Properties predicted by machine learning.

an ML model of the study of a defect (r²SCAN+rVV10, against HSE06's band edges) run on In7GaP8 (F-43m), interstitial Mg (remark: further charges may be stable) finished: defect's formation energy in mid-gap, under the growth that favours it = 1.16 eV
ML-r²SCAN+rVV10 run on cubic YIr₂(111)/monoclinic Nb₂O₅(100) interface (remark: this method failed a lab check) finished: work of separation = 2.84 J/m²